Neural-network predictions for materials that may not exist (not calculations).

cubic CuAu3(100) on a cubic NbRh3(111) substrate
functional: ML-r2SCAN+rVV10
work function of CuAu3 minus that of NbRh3: -0.08 eV

GaNi3Zn2 (space group P4/mmm, #123)
functional: ML-r2SCAN
minimum unscreened plasma energy over polarizations: 5.59 eV